Machine-learning estimates, not calculations

- Nb(110)/Cu2CdGeTe4(110) interface: ML-predicted r²SCAN+rVV10 (remark: this method failed a lab check: work of separation) work of separation 2.64 J/m²
- TaIr3(110)/Ba3P2O8(0001) interface: ML-predicted r²SCAN+rVV10 (remark: this method failed a lab check: work of separation) work of separation 0.89 J/m²
- Pmmn Cu3Sn(100) on Pnma PtSi(100): ML-predicted r²SCAN+rVV10 work of separation 2.47 J/m²
- Th(100)/NdB3O6(10-1) interface: ML-predicted r²SCAN+rVV10 (remark: this method failed a lab check: work of separation) work of separation 1.38 J/m²
- P6/mmm BaAg5(11-21) on Pm-3n Nb3Te(100): ML-predicted r²SCAN+rVV10 work of separation 2.15 J/m²
- Ca(100)/ZrRh3(100) interface: ML-predicted r²SCAN+rVV10 work of separation 2.98 J/m²
- I-43m Pd16S7(110) on Pa-3 ZnSe2(110): ML-predicted r²SCAN+rVV10 (remark: this method failed a lab check: work of separation) work of separation 1.68 J/m²
- C2/m Pt3Si(10-1) on I-4 Zr3Te(100): ML-predicted r²SCAN+rVV10 work of separation 4.05 J/m²
- FeSi(100)/Ag2SiO3(001) interface: ML-predicted r²SCAN+rVV10 work of separation 2.34 J/m²
- Rh(110)/SrRuO3(010) interface: ML-predicted r²SCAN+rVV10 work of separation 3.19 J/m²
- BaNbO3(111)/Hf(0001) interface: ML-predicted r²SCAN+rVV10 work of separation 2.71 J/m²
- Ti(0001) on Mo-ended Mo3Si(001) (A15 structure): ML-predicted r²SCAN+rVV10 (remark: this method has passed no lab check, and failed one on pairs that react) work of separation 4.75 J/m²
- P63/mmc Ti2AlN(0001) on Cmcm ScGe(010): ML-predicted r²SCAN+rVV10 work of separation 3.03 J/m²
- Ru7B3(10-10)/Pd3S(111) interface: ML-predicted r²SCAN+rVV10 work of separation 3.69 J/m²
- YRh2(110)/Ir2Si(010) interface: ML-predicted r²SCAN+rVV10 work of separation 4.39 J/m²
- Nb3Se4(10-10)/Ca3BiN(110) interface: ML-predicted r²SCAN+rVV10 (remark: this method failed a lab check: work of separation) work of separation 0.99 J/m²